Machine-learning estimates, not calculations

tetragonal ZrO2 in P4_2/nmc, #137, interstitial B (B_{i}) diffusion, 1- charge state
functional: ML-r²SCAN
migration barrier: 1.62 eV

4H-SiC, complex formed by Al substituting for C and B substituting for Si
functional: surrogate HSE
E_bind (Al_{C}^0 + B_{Si}^-1 -> (Al_{C}–B_{Si})^-1, isolated defects minus complex): 1.33 eV

β-Si3N4 in P6_3/m, #176, complex formed by Al substituting for Si and Re substituting for Si
functional: ML-predicted HSE
E_bind (neutral pair from neutral constituents, isolated defects minus complex): 2.92 eV

C in Fd-3m, Be migration by the vacancy mechanism, diamond-cubic, on C's site, paired with a vacancy of C, charge -1
functional: ML-estimated r²SCAN
migration barrier: 4.7 eV

wurtzite ZnO, complex formed by Na substituting for Zn and an interstitial Na atom
functional: ML-predicted HSE
E_bind (Na_{Zn}^-1 + Na_{i}^+1 -> (Na_{Zn}–Na_{i})^0, isolated defects minus complex): 0.74 eV

diamond-cubic Ge in Fd-3m, Br on Ge's site next to interstitial K
functional: ML-estimated HSE
remark: shallow levels aren't counted
ε(+1/0) − E_v: 0.56 eV

monoclinic HfO2 in P2_1/c, #14, interstitial vanadium diffusion, 1+ charge state
functional: ML-r²SCAN
migration barrier: 2.81 eV

hexagonal GaN, complex formed by O substituting for N and an interstitial Be atom
functional: ML-predicted HSE
remark: shallow levels aren't counted
ε(+3/+1) − E_v: 2.56 eV

hexagonal La2O3 in P-3m1, C on O's site next to In on La's site
functional: surrogate HSE
remark: shallow levels aren't counted
ε(+4/+2) − E_v: 2.88 eV

α-quartz SiO2 in P3221, Sc on Si's site next to Y on Si's site
functional: ML-predicted HSE
E_bind (neutral pair from neutral constituents, isolated defects minus complex): 1.23 eV

cubic Y2O3 in Ia-3, N on O's site next to Ti on Y's site
functional: surrogate HSE
remark: shallow levels aren't counted
ε(+1/0) − E_v: 1.99 eV

diamond cubic Si in Fd-3m, #227, complex formed by a substitutional Be atom and a substitutional Ta atom
functional: surrogate HSE
remark: shallow levels aren't counted
ε(0/−1) − E_v: 0.02 eV